README: all listed values are machine-learned estimates of what the stated method would give and should not be cited as calculations or measurements. Some random noise has been added.

Method: surrogate DFT-HSE06; property: E_bind for neutral pair from neutral constituents (positive means attraction); structure: Se on Si's site next to interstitial F in diamond cubic Si (Fd-3m); value: 1.8 eV.
The short answer is that the surrogate DFT-HSE06 binding energy (positive if bound) for neutral defects for Sc on Si's site next to interstitial Hf in diamond cubic Si (Fd-3m) is 2.7 eV.
Evaluating the dopant segregation energy (best interface site relative to the semiconductor interior, negative if the interface is preferred) for interstitial Li placed at the Nb<sub>3</sub>Ge-on-Si(111) interface (remark: an idealized interface) with surrogate DFT-r2SCAN gives -0.8 eV.
For Pd at an interstitial site next to Ba at the In position in CuAu-type GaInAs<sub>2</sub> (alloy in an ordered configuration), surrogate DFT-HSE06 gives the binding energy E<sub>b</sub> for neutral pair from neutral constituents (positive if bound) as 1.3 eV.
The table lists the surrogate DFT-r2SCAN relaxed adhesion energy (work per area to split the interface, minimized over which surface keeps the impurity) for Ta(110) bonded to corundum-structured Al<sub>2</sub>O<sub>3</sub>(11-20) with an amount of B equivalent to 2/3 ML in between (remark: not checked against measurements) as 1.15 J m-2.
Surrogate DFT-HSE06 | the Al_i–Au_i complex in zinc-blende Si0.5Ge0.5 (F-43m, no. 216, an ordered alloy) | E_bind (neutral pair from neutral constituents, isolated defects minus complex) | 1.54 eV
For one Fe atom in an interstitial position at the boundary between SiGe(001) and a film of amorphous Nb<sub>0.9</sub>Ti<sub>0.1</sub>O<sub>2.45</sub> (remark: an idealized interface; a learned potential made the glass), we find the surrogate DFT-r2SCAN solute segregation energy (energy with the dopant at its preferred interface site less that with it in the semiconductor) to be 0.04 eV.
System: a substitutional C dopant next to a substitutional Te dopant in diamond-cubic Ge (#227); functional: surrogate DFT-HSE06; association energy for neutral defects (isolated defects minus complex): 0.8 eV.
Surrogate DFT-HSE06 | a complex of silicon-site strontium and germanium-site zinc in zinc-blende SiGe (ordered alloy phase) | binding energy (positive if they attract) (between neutral defects) | 2.0 eV
This section concerns the vacancy-dopant cluster AsC2V in Ge (germanium), whose full dissociation energy (cost of separating the cluster into a vacancy and individual dopants, all neutral) in surrogate DFT-HSE06 is 2.0 eV.
In the case of an interface between Ti<sub>5</sub>Ge<sub>3</sub> and SiGe(110) containing a single Se atom replacing Si (remark: an idealized interface), the dopant segregation energy (positive if the dopant prefers the semiconductor interior to every interface site) from surrogate DFT-r2SCAN is -2.7 eV.
Property: dopant segregation energy (best interface site relative to the semiconductor interior, negative if the interface is preferred); system: Ge at a site normally held by Si where Ir (fcc) meets Si(001) (remark: an idealized interface); surrogate DFT-r2SCAN value: 0.0 eV.
Surrogate DFT-r2SCAN dopant segregation energy (best interface site relative to the semiconductor interior, negative if the interface is preferred) for In on the Ge sublattice located at the Ge(110)/HfGe (FeB type) boundary (remark: an idealized interface): about -0.7 eV.
With exchange and correlation described by surrogate DFT-r2SCAN, the bulk-to-interface transfer energy (dopant energy at the best interface site minus that in the semiconductor) for the Sc interstitial at the interface of Sn on Si(001) (remark: an idealized interface) is about -1.94 eV.
For the interface segregation energy (referenced to the dopant inside the semiconductor, negative if the best interface site attracts it) for vanadium at an interstitial site placed at the CaSi-on-Ge(110) interface (remark: an idealized interface), the surrogate DFT-r2SCAN value is -0.8 eV.
